| formula | symmetry | case | theory | remark | result |
|---|---|---|---|---|---|
| Mo2SeS3 | P63/mmc | S on Se's site, in the growth that favours it most | ML-r2SCAN+rVV10 with HSE06 band edges | further charges may be stable | E_form (E_F at midgap) -0.1 eV |
| Nb3Zn | Pm-3n | (110) face | ML-r2SCAN+rVV10 | - | surface energy σ 2.6 J/m² |
| Ti9ReNO2 | R3 | - | ML-r2SCAN meta-GGA | - | ω_p 1.7 eV |
| CaLa2SnO | Imm2 | - | ML-r2SCAN+rVV10 | - | E_form -1.7 eV atom⁻¹ |